Surrogate-model predictions

NbIr3(111) (Pm-3m) deposited on B13C2(01-15) (R-3m) | estimated r2SCAN+rVV10 | work of separation: 4.44 J m⁻²
Ti3Al(0001) (P63/mmc) deposited on TaSi2(0001) (P6422) | estimated r2SCAN+rVV10 | work of separation: 4.96 J m⁻²
V2AlC(0001) (P63/mmc) deposited on K(111) (Im-3m) | estimated r2SCAN+rVV10 | work of separation: 1.18 J m⁻²
PtIn2(111) (Fm-3m) deposited on RbF(100) (Fm-3m) | estimated r2SCAN+rVV10 (remark: this method failed a lab check: work of separation) | work of separation: 0.47 J m⁻²
Fm-3m TiC(100) on P2/c InNbO4(11-1) | estimated r2SCAN+rVV10 (remark: this method failed a lab check: work of separation) | work of separation: 1.27 J m⁻²
InNbO4(010) (P2/c) deposited on ZnO2H2(001) (P212121) | estimated r2SCAN+rVV10 | work of separation: 1.73 J m⁻²
R-3m PtTe(0001) on P63/mmc K3Bi(0001) | estimated r2SCAN+rVV10 (remark: this method failed a lab check: work of separation) | work of separation: 0.62 J m⁻²
Pd3B(001) (Pnma) deposited on TbMg(100) (Pm-3m) | estimated r2SCAN+rVV10 | work of separation: 3.49 J m⁻²